Estimated by a model fitted to DFT

At the surrogate HSE06 level, the As–Si complex (As_Hf–Si_Hf) in monoclinic hafnia (remark: shallow levels aren't counted) shows a (3−/4−) defect level above the top of the valence band of 5.18 eV.